Estimates from a network trained on simulations for known or invented materials (not first-principles results).

compound  symmetry  functional  static relative permittivity
Ca2ZrTiSi2O10  C2/m  ML-r2SCAN+U and HSE06  25
AuPN2  I-42d  ML-r2SCANh  14
Fe2CoAs4P2O18  P2/c  ML-r2SCAN+U and HSE06  8
Na3Li3Mn3SnO10  P-1  ML-r2SCAN+U and HSE06  13
YAlCS  P6_3mc  ML-r²SCAN  17
CsHI2  Pnnm  ML-r2SCANh  7
Ti10MnAl3O21  P1  ML-HSE  17
Ba3SeSO  Immm  ML-r2SCAN and r2SCAN+rVV10  17
InGaTe3  P6_1  ML-r2SCANh  12
gallium orthoniobate  Pnnm  ML-r²SCAN  36
ordered Mg0.7Zn0.3O  Pmmm  ML-r²SCAN  13
Tl2O2  I-4  ML-r2SCAN and r2SCAN+rVV10  19